Neural-network predictions for possibly hypothetical materials (not simulated directly):

Calculations on the Mg(10-10)/PdSe2 monolayer contact with ML-r2SCAN+rVV10 with HSE06 band edges (remark: this method failed a lab check) yield an n-type Schottky barrier height of 0.84 eV. With ML-r²SCAN, we obtain for ScCu2Ga on InAs(001) an interfacial energy per unit area (γ_int) of -0.11 J/m2.